| crystal | symmetry | theory | remark | result |
|---|---|---|---|---|
| CuBe2InSe4 | Pmn21 | ML-r2SCAN+rVV10 | - | bulk modulus B 73 GPa |
| junction between β-(Al0.625Ga0.375)2O3 and β-Al1.25In0.5Ga0.25O3 on β-In0.5Ga1.5O3(010) | - | an ML model of a dielectric-dependent hybrid+SOC | this method failed a lab check | conduction band discontinuity ΔE_c (positive if higher in β-Al1.25In0.5Ga0.25O3) -0.66 eV |
| LiAs3O8 | P2/c | ML-r2SCAN+rVV10 | without LO-TO splitting | maximum zone-center phonon frequency (no LO-TO splitting) 917 cm⁻¹ |
| AlAs0.875P0.125/Al0.0625Ga0.9375As0.5Sb0.5 on AlAs0.6875Sb0.3125(001) | - | ML-HSE06+SOC | this method failed a lab check | valence band discontinuity ΔE_v (positive if higher in AlAs0.875P0.125) -0.93 eV |
| non-crystalline Mg12Ge46S42 (at.%) | - | ML-r2SCAN+rVV10 | a learned potential made the glass | energy of formation ΔE_f -0.38 eV atom⁻¹ |
| K15Sr4BeCl4F21 | I4/mmm | ML-r²SCAN | - | electron effective mass m* 0.59 m_e |
| La7Ni2Au2 | Imm2 | ML-r²SCAN | - | unscreened plasma frequency 1.95 eV |
| BaPb4Se5(1 2 1) slab | I4/m | ML-r2SCAN+rVV10 | - | ionization energy 4.64 eV |
| C5H4 | I-42m | ML-r²SCAN | - | m_h 4.0 m_e |
| amorphous Al59Si41 oxynitride with 28% N | - | ML-HSE | a learned potential made the glass | predicted energy gap including band tails 4.39 eV |
| junction between CdS and In0.5Al0.5As0.6875P0.3125 on GaSb(001) | - | ML-HSE06+SOC | this method failed a lab check | valence band discontinuity ΔE_v (positive if higher in CdS) -1.03 eV |
| Na2PdRh2Se6 | P-1 | ML-r2SCAN+rVV10 | - | κ_L (avg., isotopically pure, 300 K, r2SCAN-BTE) 2.62 W/m·K |